- ThS₂(001) (Pnma) on GaN(111)B (F4̄3m), coincidence cell 2: ML-r2SCAN+rVV10 with HSE06 band edges VBO (ThS₂ − GaN) 0.32 eV
- trigonal SrYAu₂Ga₂ [No. 164]: ML-r2SCAN shear modulus μ 35.3 GPa
- BaSnO₃(110) (Pm3̄m) on CdP₂(110) (Pna2₁): ML-r2SCAN+rVV10 with HSE06 band edges VBO (BaSnO₃ − CdP₂) -2.37 eV
- InAs with an amorphous Si₂Ta₂O₉ overlayer: ML-r2SCAN with hybrid band edges (remark: a learned potential made the glass; this method failed a lab check) conduction band discontinuity (barrier for electrons) 3.12 eV
- orthorhombic ordered Ba₀.₅Ca₀.₅Si [No. 38]: ML-r2SCAN predicted band gap 0.00 eV
- 4H-SiC with an amorphous Al₀.₉Si₀.₁O₁.₁₃N₀.₂₈ overlayer: ML-r2SCAN with hybrid band edges (remark: a learned potential made the glass; this method failed a lab check) conduction band discontinuity (barrier for electrons) 0.87 eV
- LiNbTeO6 [P21]: ML-r2SCAN bulk elastic modulus 108 GPa
- amorphous HfTaZrOx (Hf:Ta:Zr = 44:43:13): ML-r2SCAN with HSE06's shift (remark: a learned potential made the glass; this method failed a lab check) predicted Tauc gap 4.85 eV
- tetragonal Ca₆PdAu₈ [No. 139], interstitial Ca diffusion, path: the easiest: ML-r2SCAN on a learned potential's paths Em 0.58 eV
- hexagonal MnZrO₃ [No. 185]: ML-HSE06, on the structure from r2SCAN+U ε∞ 4.31
- CdSe(100) (F4̄3m) deposited on AlGaAs₂(001) (P4̄m2) [zincblende (100)]: ML-r2SCAN+rVV10 (remark: this method failed a lab check) interfacial work of separation 1.20 J m-2
- hexagonal FeRe₄N₃ [No. 187]: ML-revTPSS E_form -0.12 eV per atom